Surrogate-model predictions

## 4H-SiC, Ba substituting for Si adjacent to the N_i defect
estimated HSE06 results
binding energy (attraction positive) for Ba_Si(-2) + N_i(0) → Ba_Si–N_i(-2): 0.57 eV

## θ-Al2O3, 1NN complex of C occupying one O site with an interstitial Al atom
surrogate HSE06 results
remark: shallow levels aren't counted
ε(+1/0) above the valence band maximum: 5.59 eV

## monoclinic HfO2, B occupying one Hf site and a single Br atom replacing O side by side
ML-predicted HSE06 results
energy released by the reaction B_Hf(-2) + Br_O(0) → B_Hf–Br_O(-2): 2.45 eV